Learned estimates of DFT results for known or invented materials:

When Si7B3 in P63mc is calculated with ML-r2SCAN, the Debye temperature from the mean phonon frequency is 808 K.
When Zn2Pd3O8 in R-3m is calculated with ML-r2SCAN, the Debye temperature from the mean phonon frequency is 738 K.
We ran ML-r2SCAN on K₆Rb₄As₄PdAu in P6₃/mmc and found that its Debye temperature from the mean phonon frequency is 175 K.
When Ti₄Ta₃Y₂Si₂C₆ in Pm is calculated with ML-r2SCAN, the Debye temperature from the mean phonon frequency is 672 K.
We ran ML-r²SCAN+rVV10 on Na₂Si₂O₅·10H₂O in C2 and found that its Debye temperature from the mean phonon frequency is 2019 K.
When TiRu2 in Fd-3m is calculated with ML-r2SCAN, the Debye temperature from the mean phonon frequency is 324 K.
When B2Te7S4 in I4/m is calculated with ML-r²SCAN+rVV10, the Debye temperature from the mean phonon frequency is 409 K.
We ran ML-r2SCAN on Ir₂CaCo₃O₉ in C2/m and found that its Debye temperature from the mean phonon frequency is 675 K.
When AgHoS₂ in Pnma is calculated with ML-r2SCAN, the Debye temperature from the mean phonon frequency is 302 K.
We ran ML-r²SCAN+rVV10 on MgInGaSe4 in I-4 and found that its Debye temperature from the mean phonon frequency is 308 K.
We ran ML-r²SCAN+rVV10 on Ho₂Ba₄Te₂S₅ in P4/mbm and found that its Debye temperature from the mean phonon frequency is 264 K.
When SnGe₂As₄ in P4̄2m is calculated with ML-r²SCAN+rVV10, the Debye temperature from the mean phonon frequency is 307 K.
We ran ML-r2SCAN on InNb₂Ta₃C₃ in I4/mmm and found that its Debye temperature from the mean phonon frequency is 586 K.
We ran ML-r2SCAN on Cu₂AsS in P6₃/mmc and found that its Debye temperature from the mean phonon frequency is 310 K.
We ran ML-r²SCAN+U on HfNF in P2₁/m and found that its Debye temperature from the mean phonon frequency is 651 K.
When Ga₂SiS₅ in P2₁ is calculated with ML-r²SCAN+rVV10, the Debye temperature from the mean phonon frequency is 497 K.
When ZnAc₂TeO₆ in R3 is calculated with ML-r²SCAN+U, the Debye temperature from the mean phonon frequency is 491 K.
We ran ML-r2SCAN on Sr2Mg2B2TeO10 in Cmce and found that its Debye temperature from the mean phonon frequency is 875 K.
When SrHfGe2O7 in C2 is calculated with ML-r2SCAN, the Debye temperature from the mean phonon frequency is 720 K.
We ran ML-r2SCAN on Nb₂MnO₃ in P4/mmm and found that its Debye temperature from the mean phonon frequency is 605 K.
We ran ML-r2SCAN on LaVO4 in I41/amd and found that its Debye temperature from the mean phonon frequency is 706 K.
When Cr₃TaSi₃Ge in P1̄ is calculated with ML-r2SCAN, the Debye temperature from the mean phonon frequency is 490 K.
When Heusler AlTiNi₂ is calculated with ML-r2SCAN, the Debye temperature from the mean phonon frequency is 398 K.
We ran ML-r2SCAN on FeAs2 in Pnnm and found that its Debye temperature from the mean phonon frequency is 434 K.